# Predictions of a model fitted to DFT for real and hypothetical materials

Task: estimate the ML-DFT-HSE06 result for a (111)-oriented CaLa2O4 surface [Fd-3m, no. 227] (from the bulk band edges).
Answer: E_vac − E_VBM 3.92 eV

Q: What does ML-DFT-HSE06 give for a (001)-oriented AgAsRb2 surface [Cmcm, no. 63] (from the bulk band edges)?
A: The E_vac − E_VBM is 2.76 eV.

Q: What does ML-DFT-r2SCAN give for a (10-1)-oriented La2O9Te3 surface [P2_1/c, no. 14] (from the bulk band edges)?
A: The E_vac − E_VBM is 6.06 eV.

Task: estimate the ML-r2SCAN+rVV10 result for a (100)-oriented Mg5SSe4 surface [I-4m2, no. 119] (from the bulk band edges).
Answer: E_vac − E_VBM 6.35 eV

Q: What does ML-DFT-HSE06 give for a (001)-oriented As2Bi2Ru4Ti3 surface [I-42m, no. 121] (from the bulk band edges)?
A: The E_vac − E_VBM is 4.18 eV.

Q: What does ML-r2SCAN+rVV10 give for a (131)-oriented Ba3Ge4Si2 surface [C2/c, no. 15] (from the bulk band edges)?
A: The E_vac − E_VBM is 3.52 eV.

Task: estimate the ML-r2SCAN+U result for a (212)-oriented Co5Fe3O24P6 surface [P-1, no. 2] (from the bulk band edges).
Answer: E_vac − E_VBM 6.60 eV

Q: What does ML-DFT-HSE06 give for the (111) surface plane of LuOF (lutetium oxyfluoride) [P2_1/c, no. 14] (from the bulk band edges)?
A: The E_vac − E_VBM is 7.53 eV.

Task: estimate the ML-DFT-HSE06 result for the (20-1) surface of BaYAgO3 [P21/m] (from the bulk band edges).
Answer: E_vac − E_VBM 4.21 eV

Q: What does ML-DFT-r2SCAN give for the (110) surface of AgBS2 [I-42d] (from the bulk band edges)?
A: The E_vac − E_VBM is 5.70 eV.

Q: What does ML-r2SCAN+U give for the (310) surface plane of FeAl2O4 (iron(II) aluminate) [I4_1/amd, no. 141] (from the bulk band edges)?
A: The E_vac − E_VBM is 4.67 eV.

Q: What does ML-DFT-HSE06 give for a (110)-oriented Cu6S4SbSe2TaTe2 surface [C2/c, no. 15] (from the bulk band edges)?
A: The E_vac − E_VBM is 5.08 eV.

Task: estimate the ML-DFT-HSE06 result for the (0001) surface of Sr3(BO3)As [P63/mmc] (from the bulk band edges).
Answer: E_vac − E_VBM 5.82 eV

Q: What does ML-DFT-r2SCAN give for the (01-12) surface of Ba3SrTa2O9 [P-3m1] (from the bulk band edges)?
A: The E_vac − E_VBM is 5.38 eV.

Q: What does ML-r2SCAN+rVV10 give for a (001)-oriented Ag2MgSnTe4 surface [I-42m, no. 121] (from the bulk band edges)?
A: The E_vac − E_VBM is 5.01 eV.

Q: What does ML-DFT-HSE06 give for the (001) surface of TlBiSi2O6 [P-1] (from the bulk band edges)?
A: The E_vac − E_VBM is 6.13 eV.